Machine-learning estimates, not calculations

Task: estimate the estimated HSE06 result for the F-Fe pair (F_S–Feᵢ) in zinc-blende ZnS (No. 216) (remark: shallow levels aren't counted).
Answer: transition level above valence band (+1/0) 2.47 eV

Q: What does ML-HSE06 give for the C-Re pair (CO–ReHf) in hafnium zirconate (HfZrO₄) (No. 7) (an ordered alloy) (remark: shallow levels aren't counted)?
A: The transition level above valence band (+5/+1) is 2.47 eV.

Q: What does surrogate HSE06 give for Al on Si's site next to Li on Si's site in α-quartz SiO2 (P3221) (remark: shallow levels aren't counted)?
A: The transition level above valence band (-1/-2) is 3.27 eV.

Q: What does ML-predicted HSE06 give for the Hf-P pair (HfZn–PTe) in zinc-blende ZnTe (remark: shallow levels aren't counted)?
A: The transition level above valence band (+1/-1) is 1.79 eV.